Neural-network predictions for known or invented materials (not simulated directly):

ML-r2SCAN meta-GGA predicts that YAuZn [Cmcm] has an absorption of a small sphere in water (400 to 700 nm) of 26.1 μm²/μm³.
ML-r2SCAN meta-GGA gives MgZn3O4 [Cm] a vibrational free energy (100 K) of 61.3 meV/atom.
ML-r2SCAN+rVV10 predicts that Cd3SbI2Cl [Pm] has a predicted gap slope with log volume of -0.14 eV.
ML-r2SCAN meta-GGA gives Hf3TlB5 [P-6m2] an interband ε2 (3 eV) of 14.5.